ML-DFT-r2SCAN predicts that V-doped Rh at 450 K has a ΔG<sub>seg</sub> at grain boundaries of -0.13 eV.
ML-DFT-r2SCAN predicts that Na-doped Ag at 750 K has a ΔG<sub>seg</sub> at grain boundaries of -0.24 eV.
ML-DFT-r2SCAN gives I-doped Ni at 500 K a ΔG<sub>seg</sub> at grain boundaries of -1.34 eV.
ML-DFT-r2SCAN gives Br-doped Ru at 900 K a ΔG<sub>seg</sub> at grain boundaries of -1.53 eV.
ML-DFT-r2SCAN predicts that Tl-doped Ni at 600 K has a ΔG<sub>seg</sub> at grain boundaries of -0.98 eV.
ML-DFT-r2SCAN predicts that N-doped Rh at 600 K has a ΔG<sub>seg</sub> at grain boundaries of -0.90 eV.
ML-DFT-r2SCAN predicts that Zr-doped Ag at 400 K has a ΔG<sub>seg</sub> at grain boundaries of -0.19 eV.
ML-DFT-r2SCAN predicts that Nb-doped Au at 750 K has a ΔG<sub>seg</sub> at grain boundaries of -0.19 eV.
ML-DFT-r2SCAN predicts that O in Co at 550 K has a ΔG<sub>seg</sub> at grain boundaries of -1.04 eV.
ML-DFT-r2SCAN predicts that Na-doped Al at 450 K has a ΔG<sub>seg</sub> at grain boundaries of -0.84 eV.
ML-DFT-r2SCAN predicts that Si-doped Ni at 850 K has a ΔG<sub>seg</sub> at grain boundaries of -0.39 eV.
ML-DFT-r2SCAN gives Zr-doped Ru at 550 K a ΔG<sub>seg</sub> at grain boundaries of -0.65 eV.